Surrogate-model predictions for materials that may not exist (not calculations).

* YCo6Zn5 (P2/m): ML-r²SCAN enthalpy of formation -0.1 eV atom⁻¹
* Mn9Ni7Te2As3 (C2/m): ML-r²SCAN enthalpy of formation -0.3 eV atom⁻¹
* CuCd3 (P6_3/mmc): ML-r²SCAN enthalpy of formation 0.0 eV atom⁻¹
* Tb3CuO (Pm-3m): ML-r²SCAN enthalpy of formation -1.3 eV atom⁻¹
* LaYIr (I4mm): ML-r²SCAN+rVV10 enthalpy of formation -0.6 eV atom⁻¹
* Ti8Nb (I4/mmm): ML-r²SCAN enthalpy of formation 0.1 eV atom⁻¹
* AgPtTe4 (C2/m): ML-r²SCAN+rVV10 enthalpy of formation -0.2 eV atom⁻¹
* Te7CoTa16O48 (C2/m): ML-r²SCAN+U enthalpy of formation -2.6 eV atom⁻¹
* InSbSiSe5 (P2_1/c): ML-r²SCAN+rVV10 enthalpy of formation -0.5 eV atom⁻¹
* Th5Sn4 (P63/mcm): ML-r²SCAN enthalpy of formation -0.6 eV atom⁻¹
* Sc2ZnAl8 (Pmmm): ML-r²SCAN enthalpy of formation -0.3 eV atom⁻¹
* Mg4TeSe3 (R3m): ML-r²SCAN+rVV10 enthalpy of formation -1.3 eV atom⁻¹